tetragonal SnO2(101)/cubic ZrO2(111) | ML-r2SCAN+rVV10 (remark: this method failed a lab check) | work of separation 2.51 J/m²
orthorhombic Sr2Nb2O7(010)/tetragonal BaTiO3(110) | ML-r2SCAN+rVV10 (remark: this method failed a lab check) | work of separation 1.11 J/m²